Rough figures, taken from calculations and perturbed at random

1. 4H-SiC, scandium in place of one silicon atom next to a titanium atom occupying a silicon site: approximate HSE06 0/-1 thermodynamic level (from VBM) 0.15 eV
2. monoclinic HfO2, Ca_Hf-S_O complex: approximate HSE06 (remark: the host may rearrange around Ca_Hf–S_O(+6); Ca_Hf–S_O(+6) may not be converged; the host may rearrange around Ca_Hf(0); the host may rearrange around S_O(+6); S_O(+6) may not be converged) complex binding energy, Ca_Hf(0) + S_O(+6) → Ca_Hf–S_O(+6) 1.61 eV
3. SiGe, interstitial Al [+1], ordered zinc-blende: approximate HSE06 (remark: At the highest saddle the closed shell isn't the lowest electronic state; If the spin changes on the way, to 2 unpaired electrons, the barrier in r2SCAN could be as low as 1.22 eV) energy barrier for diffusion (excluding formation) (in all three dimensions) 1.26 eV
4. monoclinic ZrO2, Si_Zr-V_Zr pair: approximate HSE06 (remark: the host may rearrange around Si_Zr–v_Zr(0); the host may rearrange around v_Zr(0); v_Zr can rearrange into a lower defect) E_B (neutral) 1.3 eV
5. Hf0.5Zr0.5O2 in hafnia's polar orthorhombic form, with Hf and Zr in alternate (001) planes, substitutional Ga on the Hf sublattice beside Al replacing a Zr atom: approximate HSE06 (remark: the host may rearrange around Al_Zr–Ga_Hf(0)) energy of the 0/-2 transition above the valence band top 1.77 eV
6. β-Ga2O3, interstitial Na atoms, q = +1: approximate r2SCAN migration barrier (along [0 1 0]) 0.53 eV
7. alpha-GaN, nearest-neighbour pair of In occupying one Ga site and an extra N atom between lattice sites: approximate HSE06 transition level for +2/+1 relative to the VBM 0.53 eV
8. zinc-blende AlAs, Te on As's site next to Te on As's site: approximate HSE06 (remark: the host may rearrange around Te_As–Te_As(0)) energy gain upon Te_As(+1) + Te_As(+1) + 2 e⁻ → Te_As–Te_As(0) -0.62 eV
9. silicon, S_Si substitutional defect as a nearest neighbour of the Zn-on-Si substitution: approximate HSE06 E(+1/0) − E_VBM 0.13 eV
10. α-Al2O3 (space group R-3c), C on O's site next to interstitial Cu: approximate HSE06 (remark: C_O–Cu_i(+8) may not be converged; C_O–Cu_i(+7) may not be converged; the host may rearrange around C_O–Cu_i(+7); a level of C_O–Cu_i may be missing) transition level below conduction band (+8/+7) 7.55 eV
11. cubic BAs (space group F-43m), Be_B substitutional defect next to Be substituting for B: approximate HSE06 energy released by the reaction Be_B(-1) + Be_B(-1) + h⁺ → Be_B–Be_B(-1) 0.01 eV
12. rhombohedral LaAlO3, Hf_Al substitution beside fluorine in place of one oxygen atom: approximate HSE06 pair binding energy for a Fermi level at the conduction band's bottom -0.34 eV
13. ZnS (space group F-43m), Ti migration by the interstitial mechanism, zinc-blende, charge +1, unpaired electrons: 3: approximate r2SCAN (remark: If the spin changes on the way, to 1 unpaired electrons, the barrier in r2SCAN could be as low as 1.22 eV; If the spin changes on the way, to 1 unpaired electrons, the barrier in HSE06 could be as low as 1.34 eV) migration barrier (in all three dimensions) 1.4 eV
14. β-Si3N4, C on Si's site next to Ti on Si's site: approximate HSE06 (remark: some electrons of C_Si–Ti_Si(-4) may be the host's own; C_Si–Ti_Si(-4) may not be converged) transition level above valence band (-3/-4) 6.01 eV
15. cubic Sc2O3 (space group Ia-3), N on O's site next to a vacancy of Sc: approximate HSE06 binding energy (positive if they attract) (N_O(+2) + v_Sc(0) → N_O–v_Sc(+2)) 5.51 eV
16. alpha-SnO (space group P4/nmm), Y_Sn-V_O pair: approximate HSE06 (remark: Y_Sn–v_O(+3) has rearranged away from the named sites; Y_Sn–v_O(+1) has rearranged away from the named sites) transition level for +3/+1 relative to the VBM -0.03 eV